Machine-learning estimates, not calculations

zinc-blende CdTe in F-43m, C on Te's site next to interstitial Cd
functional: surrogate hybrid DFT (HSE06)
association energy (> 0 is attractive) for neutral pair from neutral constituents: 3.77 eV

C in Fd-3m, Al migration by the vacancy mechanism, diamond-cubic, on C's site, paired with a vacancy of C, charge -1
functional: ML-predicted DFT (r2SCAN)
migration barrier: 8.06 eV